Calculated results with some random noise added

Q: What does approximate HSE06 give for a nearest-neighbor pair of tantalum replacing a zirconium atom and magnesium in place of one zirconium atom in monoclinic ZrO2?
A: The energy lowering upon pairing, Mg_Zr(-2) + Ta_Zr(0) → Mg_Zr–Ta_Zr(-2) is 0.14 eV.

Q: What does approximate HSE06 give for B on Si's site next to Ga on Si's site in silicon?
A: The binding energy (positive if they attract) (B_Si(-1) + Ga_Si(-1) + h⁺ → B_Si–Ga_Si(-1)) is 0.31 eV.